Estimates, from a fitted model

Columns: ML-estimated average atomic volume [Å³]; ML-estimated Debye temperature [K]
SiH9SC2: 11.28, 250
K2Mn2Sn3F12: 16.62, 250
CeGa2Ni2 (No. 139): 17.00, 250
Ca5Ho3: 39.2, 190
Ho3Mn3Y2Si: 23.2, 240
CuGa3H6IS3: 17.98, 210
Rb2NiH12W2O14: 11.34, 290
Ba4Fe12BiClO24: 14.23, 360